Surrogate-model predictions

Sr(111) on SrO-ended SrTiO3(001) (cubic perovskite structure) by estimated r2SCAN+rVV10 (remark: this method failed a lab check: a work of adhesion's change between two substrates) => work of separation W_sep 0.74 J/m²
C2/m TaSb2(001) on P21 Te2O5(001) by estimated r2SCAN+rVV10 (remark: this method failed a lab check: work of separation) => work of separation W_sep 2.56 J/m²
hexagonal hafnium(101̄1)/high-temperature barium metasilicate (001) by estimated r2SCAN+rVV10 (remark: this method failed a lab check: work of separation) => work of separation W_sep 1.47 J/m²
cubic rubidium fluoride (100)/hexagonal tungsten diselenide (0001) by estimated r2SCAN+rVV10 => work of separation W_sep 0.26 J/m²
cubic HfRu(100)/cubic TbHg(100) by estimated r2SCAN+rVV10 => work of separation W_sep 3.66 J/m²
Pm-3m YZn(100) on Pm-3m VRh3(100) by estimated r2SCAN+rVV10 => work of separation W_sep 4.12 J/m²
orthorhombic Pd₃S(001)/orthorhombic platinum silicide (011) by estimated r2SCAN+rVV10 => work of separation W_sep 2.82 J/m²
orthorhombic scandium monogermanide (001)/body-centered cubic tungsten(111) by estimated r2SCAN+rVV10 => work of separation W_sep 3.65 J/m²
orthorhombic FeAl₆(100)/bcc cesium(110) by estimated r2SCAN+rVV10 => work of separation W_sep 0.83 J/m²
cubic FeCo(110)/orthorhombic Sr₃Sn₂O₇(100) by estimated r2SCAN+rVV10 (remark: this method failed a lab check: work of separation) => work of separation W_sep 0.74 J/m²
Fd-3m MgCu2(110) on R-3c AlF3(01-12) by estimated r2SCAN+rVV10 (remark: this method failed a lab check: work of separation) => work of separation W_sep 0.61 J/m²
rutile-type ruthenium dioxide (100)/A15 trichromium silicide (100) by estimated r2SCAN+rVV10 => work of separation W_sep 4.79 J/m²